Estimates, from a fitted model

For each compound: ML-estimated work function [electronvolts]; ML-estimated linear thermal expansion coefficient [ppm/K]
Ba0.96Sr0.04TiO3, 4.43, 9
MnPdS3, 5.24, 12
Nb2Te4Ge, 4.48, 13
TlBi0.34Sb0.66Te2, 4.77, 20
Zr5Al1.13Si1.87, 3.77, 9
SiTeIn, 4.67, 10
Zr10NiSb5, 3.97, 11
YbSi6, 4.39, 7.9
ErAsS4, 5.25, 11
TlBi0.55Sb0.45Te2, 4.75, 20
Cs3ReGeCl9, 4.69, 31
Ba0.01Sn0.99Te2, 5.07, 15
CuBi(PS3)2 (space group No. 163), 5.34, 14
Y2Se3, 4.27, 10
GdSn1.54Si0.46, 3.97, 15
La5Hg2, 3.18, 12
TeH6CNCl3, 5.08, 30
MnB6, 4.80, 7.2
CsMg2O4, 3.40, 19
Ba5H5OF, 2.41, 19
RbBaTe2, 3.82, 22
RbInGeSe4, 4.76, 19
InAg3S3 (space group No. 19), 5.01, 15
RbCaI3, 4.03, 35